Surrogate-model predictions

monoclinic HfO2, complex of Fe incorporated on the Hf sublattice and Ti incorporated on the Hf sublattice; estimated HSE06; binding energy of the complex for (Fe_Hf-Ti_Hf)^{+1} formed from Fe_Hf^{+1} + Ti_Hf^{0} (isolated defects minus complex): 0.06 eV
monoclinic ZrO2 (P21/c), vacancy of O next to interstitial F; surrogate HSE06 (remark: shallow levels aren't counted); (+1/0) charge transition level above the VBM: 4.18 eV
3C-SiC, diffusion of interstitial vanadium, q = +4; ML-estimated r²SCAN; migration barrier: 2.88 eV
θ-Al2O3, migration of the Se_O–Vac_O pair, q = 0; ML-estimated r²SCAN; migration barrier: 4.16 eV
α-quartz SiO2 (P3221, no. 154), complex of Ge incorporated on the Si sublattice and P incorporated on the Si sublattice; ML-predicted HSE06; binding energy of the complex for p-type limit, E_F = E_v (isolated defects minus complex): 0.09 eV